Surrogate-model predictions for materials that may not exist (not first-principles results).

Compound, Space group, Functional, Phonon free energy F_ph(200 K) [meV/atom]
Ca6 Ga1 O8, "Fm3̄m, no. 225", ML-DFT-r2SCAN, 45
Co2 Ni1 Ti1, "R3̄m, no. 166", ML-DFT-r2SCAN, 22